ML-HSE06 gives a (111)-oriented surface of orthorhombic Cu3Ti2O7 (copper titanium oxide) (#36) (from the bulk band edges) an ionization energy of 7.37 eV.
ML-r2SCAN gives a (11-20)-oriented surface of hexagonal AgLa3S7Si (#173) (from the bulk band edges) an ionization energy of 4.66 eV.
ML-r2SCAN gives the (0001) surface of Au6IrO12 (R-3) (from the bulk band edges) an ionization energy of 6.76 eV.
ML-r2SCAN predicts that a (001)-oriented surface of triclinic FeNaO12Po3Y2 (#2) (from the bulk band edges) has an ionization energy of 4.96 eV.